ML-r2SCAN+rVV10 with HSE06 band edges predicts that a Zr₃Te (100) contact to SrCO₃ (101) (remark: this method failed a lab check) has an electron barrier of 1.37 eV.
ML-r2SCAN+rVV10 with HSE06 band edges predicts that Pbcn Mo2C(101) on P4mm PbTiO3(100) (remark: this method failed a lab check) has an electron barrier of 0.49 eV.
ML-r2SCAN+rVV10 with HSE06 band edges predicts that a Ni₂In₃ (10-10) contact to AgAlO₂ (10-10) (remark: this method failed a lab check) has an electron barrier of 0.72 eV.
ML-r2SCAN+rVV10 with HSE06 band edges predicts that C2/m TiO(001) on P-3m1 MgI2(0001) (remark: this method failed a lab check) has an electron barrier of 0.18 eV.
ML-r2SCAN+rVV10 with HSE06 band edges gives a TiW (100) [bcc (100)] contact to Ba₂CaWO₆ (001) (remark: this method failed a lab check) an electron barrier of 0.45 eV.
ML-r2SCAN+rVV10 with HSE06 band edges predicts that a Mo₃B₂ (100) contact to Gd₂Sn₂O₇ (110) (remark: this method failed a lab check; 4f levels left out) has an electron barrier of 1.06 eV.
ML-r2SCAN+rVV10 with HSE06 band edges gives an Os (10-11) contact to tetragonal ZrO₂ (100) (remark: this method failed a lab check) an electron barrier of 2.12 eV.
ML-r2SCAN+rVV10 with HSE06 band edges gives a TaN (10-10) [P-6m2] contact to AlSb (110) (remark: this method failed a lab check) an electron barrier of 0.97 eV.